Output of a DFT surrogate

Formula	Space group	Functional	Estimated band gap [eV]
Sc5Sb4As	P-62m	ML-DFT (r2SCAN)	0.0